Estimated by a model fitted to DFT

Q: What does surrogate r²SCAN+rVV10 give for Pm-3n Mo3Ga(100) on Fm-3m NbN(100)?
A: The work of separation per unit area is 3.06 J m⁻².

Task: estimate the surrogate r²SCAN+rVV10 result for a film of tetragonal V5Si3 (100) on cubic KBr (100) (remark: this method failed a lab check: work of separation).
Answer: work of separation per unit area 0.8 J m⁻²

Q: What does surrogate r²SCAN+rVV10 give for Pm-3m NbRh3(100) on R-3m Bi2Te3(0001) (remark: this method failed a lab check: work of separation)?
A: The work of separation per unit area is 2.57 J m⁻².

Q: What does surrogate r²SCAN+rVV10 give for a film of orthorhombic VB (010) on β-Mn-type Mo3Al2C (100)?
A: The work of separation per unit area is 5.77 J m⁻².

Task: estimate the surrogate r²SCAN+rVV10 result for I4/mcm CuAl2(211) on P4/nmm TaMoN(001).
Answer: work of separation per unit area 1.6 J m⁻²

Task: estimate the surrogate r²SCAN+rVV10 result for P3221 SiO2(01-11) on P3121 GeO2(01-11).
Answer: work of separation per unit area 2.82 J m⁻²

Q: What does surrogate r²SCAN+rVV10 give for a film of hexagonal WC (11-20) on CsCl-type SmRh (111)?
A: The work of separation per unit area is 3.86 J m⁻².

Task: estimate the surrogate r²SCAN+rVV10 result for a film of WC-type ZrTe (10-11) on tetragonal VNi3 (001).
Answer: work of separation per unit area 3.32 J m⁻²

Q: What does surrogate r²SCAN+rVV10 give for a film of cubic ZrRh3 (111) on cubic ScAl3 (100)?
A: The work of separation per unit area is 4.42 J m⁻².

Task: estimate the surrogate r²SCAN+rVV10 result for a film of cubic MgAu (110) on rhombohedral KNdTe2 (10-11) (remark: this method failed a lab check: work of separation).
Answer: work of separation per unit area 0.54 J m⁻²

Q: What does surrogate r²SCAN+rVV10 give for a film of rock-salt KI (110) on orthorhombic BaPbO3 (121)?
A: The work of separation per unit area is 0.43 J m⁻².

Q: What does surrogate r²SCAN+rVV10 give for a film of fcc Ag (111) on trigonal Pr2O3 (0001) (remark: this method failed a lab check: work of separation)?
A: The work of separation per unit area is 0.87 J m⁻².

Task: estimate the surrogate r²SCAN+rVV10 result for a film of ferroelectric orthorhombic ZrO2 (100) on antiperovskite K3AuO (100).
Answer: work of separation per unit area 0.76 J m⁻²

Q: What does surrogate r²SCAN+rVV10 give for Ibam Ti6Ge5(110) on P42/nmc HfO2(100) (remark: this method failed a lab check: work of separation)?
A: The work of separation per unit area is 1.54 J m⁻².

Task: estimate the surrogate r²SCAN+rVV10 result for Rh(111) on KMgF3(110) (cubic perovskite structure) (remark: this method failed a lab check: a work of adhesion's change between two substrates).
Answer: interface separation energy 0.54 J m⁻²

Task: estimate the surrogate r²SCAN+rVV10 result for a film of rhombohedral Ti2O3 (01-12) on antifluorite Ir2P (110).
Answer: work of separation per unit area 2.24 J m⁻²